ML estimates for materials that may not exist:

Crystal; Symmetry; System; Theory; Remark; Result
orthorhombic TaCaO3; Imma, no. 74; -; ML-r²SCAN; -; estimated band gap 0.00 eV
orthorhombic NiCoFe; Ama2, no. 40; -; ML-PBEsol with spin–orbit coupling; -; ρ(300 K) 3.62 uOhm cm
In0.25Al0.75As/Al0.3125Ga0.6875P on AlP(001); -; -; ML-HSE06 with spin–orbit coupling; this method failed a lab check; VBO (In0.25Al0.75As − Al0.3125Ga0.6875P) 0.54 eV
tetragonal RhFeRa2O6; P4/mmm, no. 123; (100) surface plane; ML-r²SCAN; -; work function φ 3.76 eV